Estimated by a model fitted to DFT

Within surrogate r2SCAN+rVV10, TbHg(110) with a LaS(100) overlayer is found to have a W_sep of 1.35 J m-2.

Ni2In3(01-11) with a Sb2Te(0001) overlayer was studied in surrogate r2SCAN+rVV10, where its W_sep equals 0.93 J m-2.

Within surrogate r2SCAN+rVV10, BaNbO3(100) with a CuAu(101) overlayer is found to have a W_sep of 1.65 J m-2.

Within surrogate r2SCAN+rVV10, Ba2ZnN2(110) with a LuMg(110) overlayer (remark: this method failed a lab check: work of separation) is found to have a W_sep of 2.14 J m-2.

Within surrogate r2SCAN+rVV10, BeSe(110) with a Ba2ZnBi2(110) overlayer is found to have a W_sep of 0.51 J m-2.

ThGe(100) with a Co2MnSi(110) overlayer was studied in surrogate r2SCAN+rVV10, where its W_sep equals 2.79 J m-2.

GaSb(110) with a Ni3Si(111) overlayer was studied in surrogate r2SCAN+rVV10 (remark: this method failed a lab check: work of separation), where its W_sep equals 1.91 J m-2.

AgMg(110) on top of ruthenium diboride-structured OsB2(210) was studied in surrogate r2SCAN+rVV10 (remark: this method has passed no lab check, and failed one on pairs that react), where its W_sep equals 2.44 J m-2.

Within surrogate r2SCAN+rVV10, Cu2GeTe3(010) with a ZrB12(110) overlayer is found to have a W_sep of 1.54 J m-2.

Within surrogate r2SCAN+rVV10, Sc2O2S(0001) with a TiGe2(111) overlayer (remark: this method failed a lab check: work of separation) is found to have a W_sep of 0.36 J m-2.

ZrC(100) with a Ni3Sn4(001) overlayer was studied in surrogate r2SCAN+rVV10, where its W_sep equals 1.92 J m-2.

Within surrogate r2SCAN+rVV10, I-42m Cu2CdSnTe4(001) on P-3m1 Mg3Sb2(10-11) is found to have a W_sep of 0.58 J m-2.

Within surrogate r2SCAN+rVV10, P63/mmc V2GaC(0001) on Pm-3m YPt3(111) is found to have a W_sep of 5.07 J m-2.

RbLuSe2(11-20) with a SrHCl(001) overlayer was studied in surrogate r2SCAN+rVV10, where its W_sep equals 0.3 J m-2.

Within surrogate r2SCAN+rVV10, Ca3V2O8(100) with a CaCd2Sb2(01-11) overlayer is found to have a W_sep of 0.58 J m-2.

Within surrogate r2SCAN+rVV10, NaMgAs(001) with a Cr3Si(110) overlayer (remark: this method failed a lab check: work of separation) is found to have a W_sep of 1.27 J m-2.